| Compound | Space group | Theory | Phonon free energy at 50 K [meV/atom] |
|---|---|---|---|
| S3Se4Si3Sr | R3 | ML-r²SCAN+rVV10 | 41.0 |
| HgAs2Ba4 | R-3m | ML-r²SCAN+rVV10 | 11.4 |
| Cu2GeSe4Th | I-4 | ML-r²SCAN+rVV10 | 22.0 |
| Al6C5Mo5NS | P63/mcm | ML-DFT (r2SCAN) | 70.9 |
| Nb35AlCu3B21 | P-62m | ML-DFT (r2SCAN) | 57.5 |
| Ba2Ge3O8 | C2/m | ML-DFT (r2SCAN) | 65.8 |
| cementite-type CCr3 | - | ML-DFT (r2SCAN) | 60.6 |
| Li3NpTe6Y2 | C2/m | ML-DFT (r2SCAN) | 21.4 |
| Ca2Hf6O15Zn | C2/c | ML-DFT (r2SCAN) | 62.9 |
| Ca9FeO10 | Cc | ML-r²SCAN+U | 54.5 |
| CaFeO8Se2 | P-1 | ML-r²SCAN+U | 71.3 |
| CoN4Sc3 | Immm | ML-DFT (r2SCAN) | 71.0 |
| Co2NiO9Si2Sr | Cm | ML-r²SCAN+U | 79.3 |
| Mn2Ge2TePbO12 | C2/c | ML-r²SCAN+U | 73.5 |
| MgTe2Zn | P-4m2 | ML-DFT (r2SCAN) | 25.2 |
| O4ScTa | Pnma | ML-DFT (r2SCAN) | 70.2 |
| ClP3Zn2 | C2/c | ML-DFT (r2SCAN) | 42.2 |
| LiMgMoNiO4 | I-4m2 | ML-r²SCAN+U | 66.9 |
| CdNiO4Pt | Imma | ML-r²SCAN+U | 65.9 |
| CrCu2O4Sc | P-3m1 | ML-r²SCAN+U | 65.7 |
| HgK2O2 | I4/mmm | ML-DFT (r2SCAN) | 37.2 |
| CsKBaSrAs2 | P1 | ML-DFT (r2SCAN) | 14.5 |
| Ga7Ge | Fm-3m | ML-DFT (r2SCAN) | 16.9 |
| AlIn4NbO12Sn2 | Fd-3m | ML-DFT (r2SCAN) | 57.7 |
| Cs2SrV2O6Cl2 | C2/c | ML-DFT (r2SCAN) | 52.7 |
| Cu3O9W2 | P-1 | ML-DFT (r2SCAN) | 67.6 |
| As3In5Ni10O30P2 | P-1 | ML-r²SCAN+U | 73.7 |
| Sr2V2O7 | P-1 | ML-DFT (r2SCAN) | 68.2 |
| MgRh | P4/mmm | ML-DFT (r2SCAN) | 38.0 |
| Hf4O9V2 | P-3c1 | ML-r²SCAN+U | 62.5 |
| AsInLi5O9V | P1 | ML-DFT (r2SCAN) | 73.8 |
| Al4Sb4Se15Te | Pm | ML-r²SCAN+rVV10 | 27.7 |